Estimates, from a fitted model

Re: ML-estimated band gap of NiZrSi₂O₇
It's 5.10 eV.